Surrogate-model predictions

Task: estimate the estimated HSE06 result for gallium substituting for zinc next to oxygen replacing a zinc atom in wurtzite ZnO (remark: shallow levels aren't counted).
Answer: E(+2/+1) − E_VBM 0.8 eV

Task: estimate the surrogate HSE06 result for interstitial Cu adjacent to the Al-on-Ge substitution in zinc-blende SiGe [F-43m] (an ordered alloy).
Answer: binding energy (positive if they attract) (Al_Ge(-1) + Cu_i(+1) → Al_Ge–Cu_i(0)) 0.56 eV